{"compound": "AuIn2S3Cl", "space_group": "R-3m", "method": "ML-r2SCAN meta-GGA", "mh* [m_e]": 1.12}
{"compound": "Mo2V4O9 (molybdenum vanadium oxide)", "space_group": "P-3c1", "method": "ML-r2SCAN meta-GGA", "formation energy [eV per atom]": -2.38}
{"compound": "melt-quenched amorphous Al18.5La17.2Mg8.4O44.2N11.8", "method": "ML-HSE06 hybrid DFT", "remark": "a learned potential made the glass", "predicted E_gap (incl. tail states) [eV]": 3.71}
{"compound": "Ti5AlSb3 (titanium aluminum antimonide)", "space_group": "Cmcm", "system": "(110) surface", "method": "ML-r²SCAN+rVV10", "E_surf [J/m2]": 1.41}
{"compound": "Mg-Sc-Zn-Pd compound Mg6Sc7Zn6Pd", "space_group": "P-3m1", "method": "ML-r2SCAN meta-GGA", "formation energy [eV per atom]": -0.29}
{"compound": "InAsTe3", "space_group": "R3m", "system": "antisite indium on the arsenic sublattice (In_{As})", "method": "ML-r²SCAN with HSE06 band edges", "remark": "further charges may be stable", "(+1/0) defect level above the top of the valence band [eV]": 0.22}
{"compound": "CaGa12Sb9As4", "space_group": "I-4", "method": "ML-r²SCAN+rVV10", "incompressibility [GPa]": 54}
{"compound": "hexagonal Cr2AlC(0001) contact on α-Cr2O3(01-12), fit 2", "method": "ML-r²SCAN+rVV10 with HSE06 band edges", "remark": "this method failed a lab check", "electron injection barrier [eV]": 1.65}
{"compound": "melt-quenched amorphous GaGeSiSe (atomic ratio Ga:Ge:Si:Se = 14:16:19:51)", "method": "ML-r²SCAN+D3", "remark": "a learned potential made the glass", "predicted Eg excluding tail states [eV]": 1.71}
{"compound": "La3SrGe", "space_group": "P-1", "method": "ML-r2SCAN meta-GGA", "predicted bandgap energy [eV]": 0.00}
{"compound": "Ti-Al-Hf compound TiAl2Hf", "space_group": "I-4m2", "system": "(111) surface", "method": "ML-DFT-LDA", "vacuum work function [eV]": 4.30}
{"compound": "a-CoWP (atomic ratio Co:W:P = 65:5:30)", "method": "ML-r2SCAN meta-GGA", "remark": "a learned potential made the glass", "mass density ρm [g cm⁻³]": 8.46}
{"compound": "half-Heusler ThNiSn(110)/monoclinic ZnV2O6(201)", "method": "ML-r²SCAN+rVV10 with HSE06 band edges", "valence band offset of ThNiSn with respect to ZnV2O6 [eV]": 2.92}
{"compound": "Fe(110)/MoSi2(001) interface", "method": "ML-r²SCAN+rVV10", "remark": "this method failed a lab check", "work of separation (WoS) [J/m2]": 4.28}
{"compound": "melt-quenched amorphous Al17.3Si15.5B4.1O63.1", "method": "ML-r²SCAN with HSE06's shift", "remark": "a learned potential made the glass; this method failed a lab check", "predicted Tauc optical gap [eV]": 6.45}
{"compound": "β-In0.5Al1.5O3/β-AlGa0.75In0.25O3, strained to β-Al0.5In0.25Ga1.25O3 (001)", "method": "an ML model of a dielectric-dependent hybrid + SOC", "remark": "this method failed a lab check", "conduction band offset of β-AlIn0.25Ga0.75O3 with respect to β-Al1.5In0.5O3 [eV]": -0.28}